Rough figures, taken from calculations and perturbed at random

- HfZrO4 [Pc], W atom occupying a Hf site next to Y replacing a Hf atom, an ordered alloy: approximate HSE06 transition level above valence band (+1/0) 3.17 eV
- anatase TiO2, Mg substituting for Ti: approximate HSE06 (remark: the host may rearrange around Mg_Ti(+1)) ε(+1/0) referenced to the valence band edge 0.48 eV
- c-Si, interstitial N and substitutional C on the Si site on neighbouring sites: approximate HSE06 0/-1 level relative to the VBM 0.9 eV
- bulk 2H-MoS2, 1NN complex of the V_Mo defect with Nb substituting for Mo: approximate HSE06 0/-1 level, VBM-referenced 0.09 eV
- zinc-blende SiGe [F-43m], As_Si-V_Ge complex, an ordered alloy: approximate HSE06 (remark: As_Si–v_Ge(0) can rearrange into a lower defect; As_Si–v_Ge(-1) can rearrange into a lower defect) 0/-1 ionization level above the VBM 0.49 eV
- MgO [Fm-3m], N on O's site next to Sc on Mg's site: approximate HSE06 ε(+2/+1) referenced to the valence band edge 0.36 eV
- hexagonal BN, B on N's site: approximate HSE06 0/-1 ionization level above the VBM 3.41 eV